{"formula": "C₁₃H₁₃N₃O₄", "sg": "Pc, monoclinic", "xc": "ML-DFT-HSE06", "remark": "without LO-TO splitting", "highest optical phonon frequency at Γ [cm^-1]": 3283}
{"formula": "Ra3V2S8", "sg": "R-3m", "xc": "ML-DFT-r2SCAN", "remark": "without LO-TO splitting", "highest optical phonon frequency at Γ [cm^-1]": 516}
{"formula": "KGdNb6Cl18", "sg": "R3", "xc": "ML-r²SCAN+rVV10", "remark": "without LO-TO splitting", "highest optical phonon frequency at Γ [cm^-1]": 389}
{"formula": "Ce(ClO₄)₂·4H₂O", "sg": "Fddd, orthorhombic", "xc": "ML-r²SCAN+rVV10", "remark": "without LO-TO splitting", "highest optical phonon frequency at Γ [cm^-1]": 3646}